ML-hybrid DFT (HSE06) predicts that monoclinic HoY2NiPd3As4 in Pm (remark: 4f levels left out) has a predicted band gap of 0.00 eV.

ML-hybrid DFT (HSE06) predicts that CrV5(PO4)6 in P1 has a predicted band gap of 1.54 eV.

ML-hybrid DFT (HSE06) predicts that Cs2Zn3SnP4 in C222 has a predicted band gap of 0.77 eV.

ML-hybrid DFT (HSE06) gives rhombohedral Au2MnSe4 in R-3m a predicted band gap of 0.00 eV.

ML-hybrid DFT (HSE06) gives Ti6SnPtSe8S2 in P-3m1 a predicted band gap of 0.00 eV.

ML-hybrid DFT (HSE06) gives Y2Ni2GePtO9 in Fm-3m a predicted band gap of 3.88 eV.

ML-hybrid DFT (HSE06) predicts that cubic Rb2SnBr2Cl4 in Fm-3m has a predicted band gap of 2.97 eV.

ML-G0W0 with spin-orbit coupling predicts that monoclinic CsAg3Te2 in C2/m has a predicted band gap of 1.11 eV.